At the ML-DFT-r2SCAN level, ZrIr3 on diamond(001) shows an interfacial energy of 4.08 J/m^2.